Compound & Symmetry & System & Method & Remark & Result \\
\hline
YAG (Y3Al5O12) & #230 & V_Al (q = 0), aluminum chemical potential at its upper limit & ML-DFT-r2SCAN & - & defect formation enthalpy ΔHf 12.39 eV \\
HfGeTe4 (010) [Cmc21] deposited on Bi4Ge3O12 (100) [I-43d] & - & - & ML-r2SCAN+rVV10 with HSE06 band edges & - & valence-band offset (HfGeTe4 minus Bi4Ge3O12) 2.93 eV \\
chalcopyrite silver aluminum telluride & - & silver vacancy migration, ion charge: 1, path: the easiest & ML-r2SCAN+rVV10 on a learned potential's paths & - & activation energy for migration 0.50 eV \\
amorphous Zn58Mg24Ga18 oxide & - & - & ML-DFT-r2SCAN & a learned potential made the glass & DC dielectric constant 11.4 \\
GeSSe & P21/m & - & ML-r2SCAN+rVV10 & without LO-TO splitting & highest optical phonon frequency at Γ 365 cm^-1 \\
amorphous Hf45La31Zr24 oxide & - & - & ML-DFT-r2SCAN & a learned potential made the glass & DC dielectric constant 22.2 \\
K2LiVO4 & #36 & at T = 300 K & ML-DFT-r2SCAN & - & κ_lat without phonon-isotope scattering 1.00 W/mK \\
interface of β-In0.25Ga1.75O3 with β-Al1.5Ga0.5O3, pseudomorphic on β-Al1.25In0.5Ga0.25O3(010) & - & - & an ML model of a dielectric-dependent hybrid with spin–orbit coupling & this method failed a lab check & conduction-band offset (β-Al1.5Ga0.5O3 minus β-In0.25Ga1.75O3) 1.67 eV \\
NaTlCdGeTe4 & #11 & - & ML-r2SCAN+rVV10 & - & average electron effective mass 0.49 m₀ \\
antimony selenide (Sb2Se3) & #14 & V_Se, at the chemical potential limit most favorable to the defect & ML-r2SCAN+rVV10 with HSE06 band edges & further charges may be stable & energy of defect formation with the Fermi level at the gap centre 0.92 eV \\
InGaAs2 (001) contacted by Hf2Cu & - & - & ML-DFT-r2SCAN & - & interfacial energy γ -0.21 J m⁻² \\
Ir6Au5Rh & #65 & V_Rh (q = 0), rhodium chemical potential at its upper limit & ML-DFT-r2SCAN & - & defect formation enthalpy ΔHf 1.13 eV \\